Approximate values from a learned model for known or invented materials (not calculations)

ML-r2SCAN+rVV10 with HSE06 band edges run on CsScSe2 (P63/mmc), H on Se's site, in the growth that favours it most (remark: further charges may be stable) finished: ΔE_f(q = 0) with the Fermi energy at the VBM = 2.10 eV
ML-r2SCAN+rVV10 with HSE06 band edges run on Al1 N1 (P63/mmc), Al interstitial, under the most favorable growth conditions for the defect (remark: further charges may be stable) finished: ΔE_f(q = 0) with the Fermi energy at the VBM = 8.95 eV
ML-r2SCAN with HSE06 band edges run on Ba1 Cu2 S4 Sn1 (P3121), B substitutional on Sn, under the most favorable growth conditions for the defect (remark: further charges may be stable) finished: ΔE_f(q = 0) with the Fermi energy at the VBM = 1.41 eV
ML-r2SCAN with HSE06 band edges run on Mg5 O6 Zn1 (C2/m), Cl substitutional on O, under the most favorable growth conditions for the defect (remark: further charges may be stable) finished: ΔE_f(q = 0) with the Fermi energy at the VBM = 5.57 eV